Surrogate-model predictions

Task: estimate the ML-estimated HSE06 result for diffusion of interstitial Sc in cuprite Cu2O (q = +1).
Answer: migration barrier 0.49 eV

Task: estimate the ML-HSE06 result for Ti migration by the vacancy mechanism in SiC [P63mc] (4H, on Si's site, paired with a vacancy of Si, charge +1).
Answer: migration barrier 6.18 eV